Crystal & Theory & Remark & Hole barrier from the first layer into the second layer [eV] \\
\hline
junction between β-(In$_{x}$Ga$_{1-x}$)$_{2}$O$_{3}$ (x = 0.25) and β-Ga$_{2}$O$_{3}$ on β-Al$_{0.25}$Ga$_{1.75}$O$_{3}$(010) & an ML model of a dielectric-dependent hybrid with spin–orbit coupling & this method failed a lab check & 0.1 \\
junction between β-AlGaO$_{3}$ and β-(Al$_{x}$In$_{1-x}$)$_{2}$O$_{3}$ (x = 0.75) on β-AlIn$_{0.5}$Ga$_{0.5}$O$_{3}$(010) & an ML model of a dielectric-dependent hybrid with spin–orbit coupling & this method failed a lab check & 0.3 \\
junction between Ca$_{x}$Pb$_{1-x}$HfO$_{3}$ (x = 0.5) and CaTiO$_{3}$ on KTaO$_{3}$(001) & an ML model of a dielectric-dependent hybrid with spin–orbit coupling & this method failed a lab check & 0.9 \\
junction between BaSn$_{x}$Ge$_{1-x}$O$_{3}$ (x = 0.5) and LaAlO$_{3}$ on BaSn$_{0.5}$Ge$_{0.5}$O$_{3}$(001) & an ML model of a dielectric-dependent hybrid with spin–orbit coupling & this method failed a lab check & -0.3 \\